Calculated results with some random noise added

- monoclinic zirconium dioxide [P21/c], Nb_Zr–Ga_Zr: approximate HSE06 hybrid DFT (remark: the host may rearrange around Ga_Zr–Nb_Zr(+2); the host may rearrange around Ga_Zr(+1)) binding energy (positive if bound) for Ga_Zr⁺¹ + Nb_Zr⁺¹ ⇌ (Ga_Zr-Nb_Zr)⁺² 0.11 eV
- magnesia [Fm-3m], Na_Mg–Al_Mg: approximate HSE06 hybrid DFT binding energy (positive if bound) for Al_Mg⁺¹ + Na_Mg⁻¹ ⇌ (Al_Mg-Na_Mg)⁰ 0.14 eV
- zincblende zinc(II) selenide, Vac_Se–Al_Zn: approximate HSE06 hybrid DFT (remark: the host may rearrange around Al_Zn–v_Se(-1)) binding energy (positive if bound) for Al_Zn⁺¹ + Vac_Se⁰ + 2 e⁻ ⇌ (Al_Zn-Vac_Se)⁻¹ 0.41 eV
- IGZO [P2/m], Vac_Zn–Li_Zn, compositionally ordered alloy: approximate HSE06 hybrid DFT (remark: the host may rearrange around Li_Zn–v_Zn(0); the host may rearrange around v_Zn(0)) binding energy (positive if bound) for neutral defects 1.47 eV
- wurtzite ZnO [P63mc], F on O's site next to Na on Zn's site: approximate HSE06 hybrid DFT (remark: a level of Na_Zn may be missing) binding energy (positive if bound) for F_O⁺¹ + Na_Zn⁻¹ ⇌ (F_O-Na_Zn)⁰ 1.13 eV
- diamond cubic Si [Fd-3m], Zn on Si's site next to a vacancy of Si: approximate HSE06 hybrid DFT binding energy (positive if bound) for neutral defects 2.08 eV
- monoclinic hafnia, Ti_Hf–Ca_Hf: approximate HSE06 hybrid DFT (remark: the host may rearrange around Ca_Hf–Ti_Hf(+2); the host may rearrange around Ca_Hf(0)) binding energy (positive if bound) for Fermi level at the host's own trapped hole's level 0.54 eV
- β-gallium(III) oxide [C2/m], Si_Ga–In_Ga: approximate HSE06 hybrid DFT binding energy (positive if bound) for n-type limit, EF = Ec 0.12 eV
- zincblende gallium(III) arsenide [F-43m], Ga_As–B_Ga: approximate HSE06 hybrid DFT (remark: B_Ga–Ga_As can rearrange into a lower defect) binding energy (positive if bound) for B_Ga⁰ + Ga_As⁻¹ ⇌ (B_Ga-Ga_As)⁻¹ 0.16 eV
- cassiterite (stannic oxide), H_i–In_Sn: approximate HSE06 hybrid DFT binding energy (positive if bound) for In_Sn⁻¹ + H_i⁺¹ ⇌ (In_Sn-H_i)⁰ 0.86 eV
- low quartz (silicon dioxide), Vac_Si–Ge_Si: approximate HSE06 hybrid DFT (remark: Ge_Si–v_Si(-4) has rearranged away from the named sites; Ge_Si–v_Si(-4) may not be converged; Ge_Si–v_Si can rearrange into a lower defect; v_Si(-4) may not be converged) binding energy (positive if bound) for Ge_Si⁰ + Vac_Si⁻⁴ ⇌ (Ge_Si-Vac_Si)⁻⁴ 0.54 eV
- 4H-SiC [P63mc], Mg on Si's site next to a vacancy of Si: approximate HSE06 hybrid DFT (remark: Mg_Si–v_Si(0) can rearrange into a lower defect; Mg_Si–v_Si can rearrange into a lower defect; v_Si can rearrange into a lower defect) binding energy (positive if bound) for Mg_Si⁰ + Vac_Si⁰ ⇌ (Mg_Si-Vac_Si)⁰ 1.67 eV
- cubic scandia [Ia-3], Vac_O–N_O: approximate HSE06 hybrid DFT binding energy (positive if bound) for N_O⁻¹ + Vac_O⁺² ⇌ (N_O-Vac_O)⁺¹ 1.06 eV
- fluorite calcium fluoride, O_F–Na_Ca: approximate HSE06 hybrid DFT binding energy (positive if bound) for Na_Ca⁻¹ + O_F⁻¹ ⇌ (Na_Ca-O_F)⁻² -1.14 eV
- cubic yttria, O_i–Al_Y: approximate HSE06 hybrid DFT binding energy (positive if bound) for EF = Ev + Eg/2 0.29 eV
- 2H-WS2 [P63/mmc], Cl on S's site next to Re on W's site: approximate HSE06 hybrid DFT (remark: the donor level of Re_W is probably too deep) binding energy (positive if bound) for Cl_S⁰ + Re_W⁰ ⇌ (Cl_S-Re_W)⁰ 1.33 eV
- beta-silicon nitride [P63/m], Ge_Si–B_Si: approximate HSE06 hybrid DFT (remark: some electrons of B_Si–Ge_Si(-3) may be the host's own) binding energy (positive if bound) for B_Si⁻¹ + Ge_Si⁻² ⇌ (B_Si-Ge_Si)⁻³ -0.58 eV
- rhombohedral LaAlO3 [R-3c], F on O's site next to a vacancy of La: approximate HSE06 hybrid DFT binding energy (positive if bound) for F_O⁺¹ + Vac_La⁰ ⇌ (F_O-Vac_La)⁺¹ 0.53 eV
- zincblende Si0.5Ge0.5, Vac_Si–P_Si, compositionally ordered alloy: approximate HSE06 hybrid DFT (remark: P_Si–v_Si(+1) can rearrange into a lower defect; P_Si–v_Si can rearrange into a lower defect; P_Si(+1) can rearrange into a lower defect) binding energy (positive if bound) for P_Si⁺¹ + Vac_Si⁰ ⇌ (P_Si-Vac_Si)⁺¹ 0.49 eV
- 2H-tungsten diselenide, P_Se–O_Se: approximate HSE06 hybrid DFT binding energy (positive if bound) for O_Se⁰ + P_Se⁻¹ ⇌ (O_Se-P_Se)⁻¹ 0.13 eV
- h-BN [P63/mmc], C on N's site next to Mg on B's site: approximate HSE06 hybrid DFT binding energy (positive if bound) for neutral defects 0.61 eV
- bixbyite indium(III) oxide [Ia-3], Mg_In–Hf_In: approximate HSE06 hybrid DFT binding energy (positive if bound) for Hf_In⁺¹ + Mg_In⁰ ⇌ (Hf_In-Mg_In)⁺¹ 0.9 eV
- tetragonal STO, Vac_Sr–Nb_Ti: approximate HSE06 hybrid DFT (remark: sensitive to the host's soft mode; the perfect host can distort, which the reference lacks; the host may rearrange around v_Sr(0)) binding energy (positive if bound) for neutral defects 2.13 eV
- sapphire (aluminum oxide), Y_Al–La_Al: approximate HSE06 hybrid DFT binding energy (positive if bound) for neutral defects 0.24 eV
- hexagonal gallium(III) nitride, C_Ga–As_N: approximate HSE06 hybrid DFT (remark: As_N–C_Ga can rearrange into a lower defect) binding energy (positive if bound) for As_N⁺¹ + C_Ga⁺² ⇌ (As_N-C_Ga)⁺³ 1.53 eV
- zincblende indium(III) phosphide [F-43m], Sn_In–Cd_In: approximate HSE06 hybrid DFT binding energy (positive if bound) for p-type limit, EF = Ev 0.18 eV
- 2H-aluminum nitride, Ti_Al–C_N: approximate HSE06 hybrid DFT binding energy (positive if bound) for C_N⁻¹ + Ti_Al⁰ ⇌ (C_N-Ti_Al)⁻¹ 0.04 eV
- CuAu-type In0.5Ga0.5As, Vac_Ga–S_As, compositionally ordered alloy: approximate HSE06 hybrid DFT (remark: S_As–v_Ga(0) may not be converged; v_Ga can rearrange into a lower defect) binding energy (positive if bound) for neutral defects 1.56 eV
- carbon [Fd-3m], Vac_C–Mg_C: approximate HSE06 hybrid DFT binding energy (positive if bound) for Mg_C⁰ + Vac_C⁰ ⇌ (Mg_C-Vac_C)⁰ 8.98 eV
- rutile germania [P42/mnm], H_i–Vac_Ge: approximate HSE06 hybrid DFT (remark: the host may rearrange around v_Ge–H_i(+1); v_Ge–H_i can rearrange into a lower defect; v_Ge(0) can rearrange into a lower defect; the host may rearrange around v_Ge(0); v_Ge can rearrange into a lower defect) binding energy (positive if bound) for Vac_Ge⁰ + H_i⁺¹ ⇌ (Vac_Ge-H_i)⁺¹ 1.75 eV
- ordered Hf0.5Zr0.5O2 [Pc], H_i–Y_Hf, compositionally ordered alloy: approximate HSE06 hybrid DFT binding energy (positive if bound) for Y_Hf⁻¹ + H_i⁻¹ ⇌ (Y_Hf-H_i)⁻² 0.34 eV
- hafnium orthosilicate [I41/amd], N_O–La_Hf: approximate HSE06 hybrid DFT binding energy (positive if bound) for La_Hf⁻¹ + N_O⁺¹ ⇌ (La_Hf-N_O)⁰ 0.22 eV